All values below are estimates from a machine-learned model of what the named method would give, not calculations or measurements. Some random noise has been added.

Property: association energy (neutral pair from neutral constituents, energy released on pairing); system: the nitrogen–tantalum complex (Nᵢ–Ta_Cd) in cubic cadmium telluride; surrogate HSE06 value: 3.88 eV.
According to surrogate r²SCAN+rVV10, the relaxed work of separation (cost per unit area of detaching the film, with the impurity on the more favourable face) for a film of Pd(001) on Al2O3(11-20) (corundum type) with S at 9.8 atoms per nm² at the interface (remark: this method failed a lab check: a work of adhesion's change between two substrates) equals about 0.3 J/m².
The work of separation for Pb(001) on lithium niobate-structured LiNbO3(11-20) with H at a dose of 4.9e14 cm^-2 between them (remark: this method failed a lab check: a work of adhesion's change between two substrates), according to surrogate r²SCAN+rVV10, is 0.3 J/m².
Within surrogate HSE06, the binding energy (drop in energy from two distant neutral defects to one neutral pair) for substitutional Br on the S site immediately neighbouring N on the S sublattice in WS2 monolayer comes to 3.0 eV.
Estimated work of separation (relaxed separated slabs minus the joined interface, per unit area, with the impurity on its preferred side) for Ir(111) bonded to anti-CdI2-structured Ta2C(0001) with O at a coverage of 0.56 ML in between (remark: this method has passed no lab check, and failed one on pairs that react) (surrogate r²SCAN+rVV10): about 1.5 J/m².
For Ru(0001)/HfO2(001) (tetragonal zirconia type) with N at an areal density of 7.9 nm^-2 between film and substrate (remark: not checked against measurements), the film-substrate work of separation (including relaxation, with the impurity remaining on the surface where it is more stable) at the surrogate r2SCAN level of theory is 0.9 J/m².
Evaluating the Eb (neutral defects, isolated defects minus complex) for a vacancy on the In sublattice paired with an interstitial W atom in CuAu-type InGaAs2 (atomically ordered alloy) with surrogate HSE06 gives 3.34 eV.
In this work, the relaxed work of separation for molybdenum disilicide-structured WSi2(001) coated with Ga(010), with Zr at an areal density of 13.0 nm^-2 at the boundary (remark: this method has passed no lab check, and failed one on pairs that react) at the surrogate r²SCAN+rVV10 level is 3.6 J/m².
Evaluating the segregation energy (energy change on moving the dopant from inside the semiconductor to its most stable interface site) for substitutional C on the Si site at the buried interface of BeAu-covered Si(001) (remark: an idealized interface) with surrogate r2SCAN gives -0.7 eV.
Within the surrogate r2SCAN approximation, the work of adhesion (energy per area to part the interface into relaxed surfaces, leaving the impurity where the energy is lower) for Pt3Sn(111) on O-ended delafossite-structured PdCoO2(0001) with F impurities at 1.2e15 cm⁻² where the two meet (remark: not checked against measurements) takes the value 0.1 J/m².
When a defect pair of interstitial titanium and interstitial zinc in diamond cubic Si is treated with surrogate HSE06, the binding energy (positive if they attract) (between neutral defects) is 0.9 eV.
System: a single O interstitial at the interface of Si3Ge(001) with an overlayer of amorphous Ta0.8B0.2O2.3 (remark: an idealized interface; a learned potential made the glass); functional: surrogate r2SCAN; dopant segregation energy: about -1.1 eV.
For the neutral-interstitial binding energy of an extra Mo atom between lattice sites trapped by a vacancy decorated with four Ga on adjacent substitutional sites in silicon, surrogate HSE06 yields 2.0 eV.
The relaxed work of separation obtained with surrogate r2SCAN for the In(101)/TiSi-ended Mn5Si3-structured Ti5Si3(10-11) boundary decorated with 0.58 ML of B (remark: not checked against measurements) is 1.6 J/m².
